Surrogate-model predictions

- film of Y(0001) on Co-terminated CoSi(111): ML-estimated r²SCAN+rVV10 (remark: this method has passed no lab check, and failed one on pairs that react) work of interfacial separation per unit area 3.6 J/m^2
- Pm-3m TiRe(100) on P63mc CdS(10-10): ML-estimated r²SCAN+rVV10 (remark: this method failed a lab check: work of separation) interface separation energy 2.2 J/m^2
- P4/mmm MnPt(101)/Fm-3m Co2FeAl(100): ML-estimated r²SCAN+rVV10 interface separation energy 3.9 J/m^2
- Pm-3m NdCd(110)/P-3m1 SrMg2As2(0001): ML-estimated r²SCAN+rVV10 (remark: this method failed a lab check: work of separation) interface separation energy 1.2 J/m^2
- Pm-3m Fe4N(100) on I41/a CaWO4(001): ML-estimated r²SCAN+rVV10 (remark: this method failed a lab check: work of separation) interface separation energy 1.5 J/m^2
- F-43m ScNiBi(100) on C2/c Li3TaO4(001): ML-estimated r²SCAN+rVV10 interface separation energy 1.2 J/m^2
- Ti(0001) on YAlO3(100) (orthorhombic perovskite structure): ML-estimated r²SCAN+rVV10 (remark: this method failed a lab check: a work of adhesion's change between two substrates) work of interfacial separation per unit area 2.5 J/m^2
- Im-3m Nb(110)/Pm-3m MgAu(111): ML-estimated r²SCAN+rVV10 interface separation energy 2.9 J/m^2
- film of Ru(0001) on MgB-terminated MgB2(10−14): ML-estimated r²SCAN+rVV10 (remark: this method has passed no lab check, and failed one on pairs that react) work of interfacial separation per unit area 3.6 J/m^2
- Pmmn TaNi3(001)/Fm-3m Ac(100): ML-estimated r²SCAN+rVV10 interface separation energy 3.3 J/m^2
- I-42d CuInSe2(101)/P-4m2 AlInAs2(100) [zincblende (110)]: ML-estimated r²SCAN+rVV10 interface separation energy 0.7 J/m^2
- P-62m TaN(10-10) on Cmcm TiSi2(010): ML-estimated r²SCAN+rVV10 interface separation energy 3.7 J/m^2
- Pm-3m TbMg(100)/F-43m CuI(100): ML-estimated r²SCAN+rVV10 (remark: this method failed a lab check: work of separation) interface separation energy 2 J/m^2
- P21/m Ir4Si5(001)/C2/m TaSb2(001): ML-estimated r²SCAN+rVV10 interface separation energy 3 J/m^2
- P-6m2 ZrTe(10-10)/P63mc BeO(10-10): ML-estimated r²SCAN+rVV10 (remark: this method failed a lab check: work of separation) interface separation energy 0.3 J/m^2
- I4/mcm Mo2B(001)/Amm2 KNbO3(010): ML-estimated r²SCAN+rVV10 (remark: this method failed a lab check: work of separation) interface separation energy 1.8 J/m^2
- P63/mmc Mg(10-11)/R-3m Ti5Al2C3(0001): ML-estimated r²SCAN+rVV10 interface separation energy 2.6 J/m^2
- P63mc BeO(11-20) on R-3m BaGeF6(11-20): ML-estimated r²SCAN+rVV10 interface separation energy 0.4 J/m^2
- P63/m Ba4Ta2O9(0001)/R-3m NaScO2(0001): ML-estimated r²SCAN+rVV10 interface separation energy 1.5 J/m^2
- Fm-3m Co(100)/P63/mmc BN(0001): ML-estimated r²SCAN+rVV10 (remark: this method failed a lab check: work of separation) interface separation energy 0.4 J/m^2
- I4/mmm WSi2(110)/Cmcm CaAg(001): ML-estimated r²SCAN+rVV10 interface separation energy 2.1 J/m^2
- I4/mmm Pt2Si(101) on I41/a BaWO4(101): ML-estimated r²SCAN+rVV10 (remark: this method failed a lab check: work of separation) interface separation energy 0.5 J/m^2
- Pm-3m TmAu(111)/Fm-3m ThN(100): ML-estimated r²SCAN+rVV10 interface separation energy 2 J/m^2
- P21/m ZrTe3(001)/I-42d AgAlSe2(101): ML-estimated r²SCAN+rVV10 (remark: this method failed a lab check: work of separation) interface separation energy 0.3 J/m^2
- R3m NiS(02-21)/Pm-3m BaSnO3(110): ML-estimated r²SCAN+rVV10 (remark: this method failed a lab check: work of separation) interface separation energy 1.2 J/m^2
- P63/mmc Tm(0001) on P-6m2 GaSe(0001): ML-estimated r²SCAN+rVV10 (remark: this method failed a lab check: work of separation) interface separation energy 1.5 J/m^2
- Pm-3m KTaO3(110)/P-43m Cu3TaSe4(110): ML-estimated r²SCAN+rVV10 interface separation energy 0.9 J/m^2
- Pbam PbZrO3(100)/I-42d AgInS2(110): ML-estimated r²SCAN+rVV10 interface separation energy 0.7 J/m^2
- Cmcm Y3Ge4(001)/Pm-3m TmMg(100): ML-estimated r²SCAN+rVV10 interface separation energy 2.6 J/m^2
- Pm-3m TiRu(100) on P-3m1 HfTe2(0001): ML-estimated r²SCAN+rVV10 interface separation energy 1.7 J/m^2
- Fm-3m CaO(100) on R-3m Ba2PCl(10-14): ML-estimated r²SCAN+rVV10 interface separation energy 0.6 J/m^2
- Im-3m Nb(111) on F-43m GaAs(110): ML-estimated r²SCAN+rVV10 (remark: this method failed a lab check: work of separation) interface separation energy 3.1 J/m^2